Neural-network predictions for possibly hypothetical materials (not simulated directly).

ML-DFT (r2SCAN) run on tetragonal CrNi₂Ga₂ in P4/nmm, no. 129 finished: bulk modulus B = 144 GPa
ML-HSE06 + SOC run on junction between Zn₀.₄₃₇₅Cd₀.₅₆₂₅Se and Al₀.₉₃₇₅Ga₀.₀₆₂₅As, pseudomorphic on GaAs(001) (remark: this method failed a lab check) finished: ΔE_c (Al₀.₉₃₇₅Ga₀.₀₆₂₅As relative to Zn₀.₄₃₇₅Cd₀.₅₆₂₅Se) = 0.67 eV
ML-DFT (r2SCAN) run on monoclinic Ra₂Zn(BO₃)₂ in C2/m, no. 12 finished: modulus of rigidity (G) = 32.4 GPa
ML-HSE06 + SOC run on junction between AlN and InN, pseudomorphic on GaN(0001) (remark: this method failed a lab check) finished: ΔE_v (AlN relative to InN) = -1.30 eV
ML-r²SCAN+rVV10 with HSE06 band edges run on Fm-3m CdF2(110) on I41/a CaMoO4(001) finished: ΔE_v (CdF₂ relative to CaMoO₄) = -1.27 eV
ML-DFT (r2SCAN) run on orthorhombic Cs₂AgVO₄ in Fddd, no. 70, (001) facet finished: ionization potential = 4.25 eV
ML-DFT (r2SCAN) run on Si₀.₇₂Ti₀.₂₈O₁.₂₆₃N₀.₄₉₁ glass (remark: a learned potential made the glass) finished: estimated E_g (with band tails) = 2.02 eV
ML-DFT (r2SCAN) run on KTlCO3 in C2/m finished: estimated energy band gap = 3.37 eV
ML-r²SCAN with HSE06 band edges run on ZnSn2O5 in Cmcm, Al on Zn's site (remark: further charges may be stable) finished: donor level (+1/0) above E_v = 2.72 eV
ML-hybrid DFT (HSE06) run on tetragonal AgGaSiS₄ in I4̄, no. 82, point defect Ni_Ga (remark: further charges may be stable) finished: acceptor level (0/-1) above E_v = 0.75 eV
ML-r²SCAN+rVV10 run on Sn(101)/1L-SnSe₂ contact finished: unrelaxed work of separation W_sep = 0.87 J m-2
ML-r²SCAN+rVV10 run on monoclinic Nb₂Mo₂O₁₁ in C2/m, no. 12 finished: electron effective mass m* = 0.77 m_e
ML-DFT (r2SCAN) run on Al₄₇Sn₃₅B₁₈ glass (remark: a learned potential made the glass; the modulus is about 15% above a fully relaxed glass's) finished: modulus of elasticity = 68 GPa
ML-DFT (PBEsol) run on rhombohedral NaAlO₂ (sodium metaaluminate) in R3̄m, no. 166 finished: modulus of rigidity (G) = 103 GPa
ML-r²SCAN with HSE06's shift run on Si₀.₄₅B₀.₃₅Y₀.₂O₀.₈₈₁N₀.₅₆₃ glass (remark: a learned potential made the glass; this method failed a lab check) finished: estimated band gap energy by the Tauc method = 4.85 eV
ML-r²SCAN+rVV10 run on monolayer BiOCl on NiSi2(110) finished: unrelaxed work of separation W_sep = 0.27 J m-2
ML-DFT (r2SCAN) run on hexagonal Y₃CoGa₃In₂ in P6̄2m, no. 189 finished: modulus of rigidity (G) = 52 GPa
ML-r²SCAN+rVV10 with HSE06 band edges run on tetragonal SnO(001)/rhombohedral AgScO₂(0001) finished: ΔE_v (SnO relative to AgScO₂) = 0.58 eV
ML-r²SCAN+rVV10 run on triclinic KInGeAs₂ in P1̄, no. 2, (001) facet, from the bulk band edges finished: ionization potential = 2.96 eV
ML-HSE06 + SOC run on Hg0.1875Mg0.8125Se0.5625Te0.4375/In0.5Al0.5As0.3125P0.6875 on InP(001) (remark: this method failed a lab check) finished: ΔE_c (In₀.₅Al₀.₅As₀.₃₁₂₅P₀.₆₈₇₅ relative to Hg₀.₁₈₇₅Mg₀.₈₁₂₅Se₀.₅₆₂₅Te₀.₄₃₇₅) = 0.12 eV
ML-HSE06 + SOC run on junction between GaAs and In₀.₀₆₂₅Al₀.₈₇₅Ga₀.₀₆₂₅As, pseudomorphic on GaAs(001) (remark: this method failed a lab check) finished: ΔE_v (GaAs relative to In₀.₀₆₂₅Al₀.₈₇₅Ga₀.₀₆₂₅As) = 0.47 eV
ML-r²SCAN+rVV10 run on film of orthorhombic InGaN₂(100) [wurtzite (11-20)] on trigonal Sb₂Te(0001) (remark: this method failed a lab check) finished: interface separation energy = 0.81 J m-2
ML-r²SCAN+rVV10 run on Bi in R-3m, dilute Cu solute finished: enthalpy of solution from the pure element = 1.65 eV
ML-DFT (r2SCAN) run on monoclinic K₃SnBiAs₂O₉ in Pm, no. 6 finished: hole eff. mass = 2.10 m_e
ML-r²SCAN+rVV10 run on orthorhombic Mg₃MoN₄ in Pmn2₁, no. 31, (010) facet finished: ionization potential = 4.96 eV
ML-r²SCAN+rVV10 run on film of tetragonal V₃B₂(100) on cubic Nb₃Pt(110), coincidence cell 2 (remark: this method failed a lab check) finished: interface separation energy = 5.80 J m-2
ML-r²SCAN+rVV10 with HSE06 band edges run on orthorhombic CaCl₂(010)/cubic MnS(100) finished: ΔE_v (CaCl₂ relative to MnS) = -2.77 eV
ML-r²SCAN with HSE06 band edges run on monoclinic K₂Ba₅Nb₈O₂₆ in C2/m, no. 12, point defect V_Nb, at the chemical potential limit most favorable to the defect (remark: further charges may be stable) finished: defect formation enthalpy with the Fermi energy at midgap = 3.75 eV
ML-r²SCAN+rVV10 with HSE06 band edges run on fcc Al(100) on top of trigonal MgBe₂N₂(0001), coincidence cell 3 (remark: this method failed a lab check) finished: electron injection barrier = 3.26 eV
ML-DFT (r2SCAN) run on monoclinic Cu₂TiO₅ in C2/m, no. 12 finished: static relative permittivity = 18.1
ML-r²SCAN+rVV10 run on triclinic Mg₉Ga₂AsSe₁₀S₃ in P1, no. 1 finished: estimated energy band gap = 0.64 eV
ML-DFT (r2SCAN) run on crystalline WZn in contact with amorphous HfO₂, interfacial oxygen 2 nm⁻² (remark: a learned potential made the glass) finished: unrelaxed work of separation = 2.79 J m-2